ML-r2SCAN+rVV10 with HSE06 band edges predicts that the tetragonal PdSe (110)/orthorhombic Ta3N5 (001) heterointerface has a VBM of PdSe relative to Ta3N5 of -0.01 eV.
ML-r2SCAN+rVV10 with HSE06 band edges gives the CaFe2O4-type SrY2O4 (100)/trigonal SrMg2Bi2 (10-11) heterointerface a VBM of SrY2O4 relative to SrMg2Bi2 of -3.68 eV.
ML-r2SCAN+rVV10 with HSE06 band edges predicts that the cubic Si (100)/cubic KZnF3 (110) heterointerface has a VBM of Si relative to KZnF3 of 4.23 eV.
ML-r2SCAN+rVV10 with HSE06 band edges gives the tetragonal Rb2HgO2 (001)/hexagonal CdS (10-10) heterointerface a VBM of Rb2HgO2 relative to CdS of 0.62 eV.